Machine-learning estimates, not calculations

crystal & case & functional & result \\
\hline
ferroelectric orthorhombic HfO2 & Ag_{Hf}-Fe_{i} pair & ML-estimated HSE & binding energy (positive if they attract) (between neutral defects) 6.35 eV \\
4H-SiC & diffusion of carbon-site vanadium via carbon vacancies, 1+ charge state & estimated HSE & migration barrier 4.29 eV \\